Estimated by a model fitted to DFT

With ML-predicted r2SCAN+rVV10, we obtain for cubic Ir(100) on cubic AlP(100) (remark: this method failed a lab check: work of separation) a separation work of 4.5 J m-2.